Estimated by a model fitted to DFT

HfO2 (space group Pca21), Te_O substitutional defect with a single C atom replacing O as its nearest neighbour; ML-HSE06; pair binding energy at total charge +8: -0.68 eV